# Approximate values from a learned model (not simulated directly)

ML-r2SCAN+rVV10 predicts that the interface between Rh(111) and Ru-terminated RuSi(111) (caesium chloride structure) (remark: this method failed a lab check) has an interfacial work of separation of 4.30 J/m2.
ML-r2SCAN+rVV10 predicts that the interface between Y(0001) and B-terminated ScB2(0001) (aluminium diboride structure) (remark: this method failed a lab check) has an interfacial work of separation of 5.42 J/m2.
ML-r2SCAN+rVV10 predicts that Au(001) on SnO2(100) (rutile structure) (remark: this method failed a lab check) has an interfacial work of separation of 0.79 J/m2.
ML-r2SCAN+rVV10 gives CuZn(110) on LaPO4(010) (monazite structure) (remark: this method failed a lab check) an interfacial work of separation of 0.51 J/m2.
ML-r2SCAN+rVV10 predicts that the interface between Os(0001) and La2SiO5(100) (X1 oxyorthosilicate structure) (remark: this method failed a lab check) has an interfacial work of separation of 1.10 J/m2.
ML-r2SCAN+rVV10 gives the interface between Bi(0001) and Li-terminated LiAlO2(101) (γ-LiAlO2 structure) (remark: this method failed a lab check) an interfacial work of separation of 0.25 J/m2.
ML-r2SCAN+rVV10 predicts that the interface between Co(0001) and WO3(001) (monoclinic tungsten trioxide structure) (remark: this method failed a lab check) has an interfacial work of separation of 0.99 J/m2.
ML-r2SCAN+rVV10 gives the interface between Na(110) and Y2SiO5(−111) (X2 oxyorthosilicate structure) (remark: this method failed a lab check) an interfacial work of separation of 0.65 J/m2.
ML-r2SCAN+rVV10 gives the interface between Pd(111) and TaC(110) (rock salt structure) (remark: this method failed a lab check) an interfacial work of separation of 4.57 J/m2.
ML-r2SCAN+rVV10 predicts that the interface between Pt(111) and Sr2TiO4(001) (K2NiF4 structure) (remark: this method failed a lab check) has an interfacial work of separation of 1.18 J/m2.
ML-r2SCAN+rVV10 gives the interface between Al(111) and Mo2N(101) (anti-anatase structure) (remark: this method failed a lab check) an interfacial work of separation of 3.15 J/m2.
ML-r2SCAN+rVV10 predicts that the interface between Pt(001) and SiO2(111) (α-cristobalite structure) (remark: this method failed a lab check) has an interfacial work of separation of 0.77 J/m2.
ML-r2SCAN+rVV10 gives the interface between Al(111) and NbO(110) (niobium monoxide structure) (remark: this method failed a lab check) an interfacial work of separation of 2.69 J/m2.
ML-r2SCAN+rVV10 gives the interface between Ta(110) and Ta-terminated TaN(10−11) (tungsten carbide structure) (remark: this method failed a lab check) an interfacial work of separation of 4.53 J/m2.
ML-r2SCAN+rVV10 gives the interface between Cu3Au(111) and Nb2C(01−11) (anti-CdI2 structure) (remark: this method failed a lab check) an interfacial work of separation of 3.13 J/m2.
ML-r2SCAN+rVV10 predicts that CuAu(101) on Sr-ended SrHfO3(010) (orthorhombic perovskite structure) (remark: this method failed a lab check) has an interfacial work of separation of 0.89 J/m2.
ML-r2SCAN+rVV10 gives the interface between Pt(111) and YSi(010) (CrB structure) (remark: this method failed a lab check) an interfacial work of separation of 3.96 J/m2.
ML-r2SCAN+rVV10 gives the interface between Bi(0001) and Pd2Si(0001) (Fe2P structure) (remark: this method failed a lab check) an interfacial work of separation of 1.20 J/m2.
ML-r2SCAN+rVV10 gives the interface between Ru(0001) and SiO2(110) (rutile structure) (remark: this method failed a lab check) an interfacial work of separation of 1.33 J/m2.
ML-r2SCAN+rVV10 gives the interface between Sc(0001) and Li-terminated LiAlO2(101) (γ-LiAlO2 structure) (remark: this method failed a lab check) an interfacial work of separation of 1.44 J/m2.
ML-r2SCAN+rVV10 predicts that Rh(111) on WB(110) (α-MoB structure) (remark: this method failed a lab check) has an interfacial work of separation of 4.64 J/m2.
ML-r2SCAN+rVV10 gives the interface between Hf(0001) and NiGe(210) (MnP structure) (remark: this method failed a lab check) an interfacial work of separation of 3.60 J/m2.
ML-r2SCAN+rVV10 gives the interface between Sn(100) and Ca-terminated CaZrO3(010) (orthorhombic perovskite structure) (remark: this method failed a lab check) an interfacial work of separation of 0.71 J/m2.
ML-r2SCAN+rVV10 predicts that the interface between V(110) and RuO2(100) (rutile structure) (remark: this method failed a lab check) has an interfacial work of separation of 5.76 J/m2.
ML-r2SCAN+rVV10 predicts that the interface between Tl(0001) and Sc-terminated ScB2(11−21) (aluminium diboride structure) (remark: this method failed a lab check) has an interfacial work of separation of 1.34 J/m2.
ML-r2SCAN+rVV10 gives the interface between Pt(001) and Si-terminated Mo3Si(110) (A15 structure) (remark: this method failed a lab check) an interfacial work of separation of 4.72 J/m2.
ML-r2SCAN+rVV10 gives the interface between Ca(001) and VB(111) (CrB structure) (remark: this method failed a lab check) an interfacial work of separation of 2.10 J/m2.
ML-r2SCAN+rVV10 predicts that the interface between Pt3Sn(111) and YOF(0001) (rhombohedral oxyfluoride structure) (remark: this method failed a lab check) has an interfacial work of separation of 0.47 J/m2.
ML-r2SCAN+rVV10 predicts that the interface between Ag(001) and ReB2(10−10) (rhenium diboride structure) (remark: this method failed a lab check) has an interfacial work of separation of 2.72 J/m2.
ML-r2SCAN+rVV10 predicts that the interface between Pd(111) and LiTaO3(10−10) (lithium niobate structure) (remark: this method failed a lab check) has an interfacial work of separation of 1.12 J/m2.
ML-r2SCAN+rVV10 gives the interface between W(110) and IrO2(101) (rutile structure) (remark: this method failed a lab check) an interfacial work of separation of 4.66 J/m2.
ML-r2SCAN+rVV10 predicts that Zn(0001) on YB2(10−11) (aluminium diboride structure) (remark: this method failed a lab check) has an interfacial work of separation of 2.05 J/m2.